Estimated by a model fitted to DFT

- zincblende Si₀.₅Ge₀.₅, B–Pd defect pair (B_Si–Pd_Si), alloy with ordered site occupancy: surrogate HSE06 binding energy (positive if they attract) (B_Si(-1) + Pd_Si(+1) → B_Si–Pd_Si(0)) 0.3 eV
- zinc-blende GaAs in F-43m, Be on Ga's site next to interstitial Ni: estimated HSE06 binding energy (positive if they attract) (Be_Ga(-1) + Ni_i(+1) → Be_Ga–Ni_i(0)) 0.51 eV
- gallium mononitride, C–F defect pair (C_Ga–F_N): surrogate HSE06 binding energy (positive if they attract) (between neutral defects) 2.12 eV
- indium gallium zinc oxide in P2/m, Sn–Y defect pair (Sn_Zn–Y_In), alloy with ordered site occupancy: ML-HSE06 binding energy (positive if they attract) (between neutral defects) 0.04 eV
- monoclinic zirconium oxide, Al diffusing interstitially, 1+ charge state: ML-estimated r2SCAN migration barrier 2.52 eV
- aluminium nitride, P–Si defect pair (P_Al–Si_Al): surrogate HSE06 binding energy (positive if they attract) (P_Al(0) + Si_Al(+1) → P_Al–Si_Al(+1)) 0.39 eV
- germanium, S–Cl defect pair (S_Ge–Clᵢ): ML-estimated HSE06 (remark: shallow levels aren't counted) transition level above valence band (+1/0) 0.66 eV
- Ir in Fm-3m, He migration by the interstitial mechanism, fcc: ML-predicted r2SCAN migration barrier 0.95 eV